| Formula | Space group | Functional | Result |
|---|---|---|---|
| orthorhombic C₇H₆NBaO₃I₂ (001) surface | P2₁2₁2₁ | ML-r2SCAN+rVV10 | scalar surface stress ½ Tr f (positive if tensile) 0.07 N/m |
| monoclinic Rb₂CdFe₂SBr₆ | C2/c | ML-r²SCAN | Eg (r2SCAN, no SOC) 1.60 eV |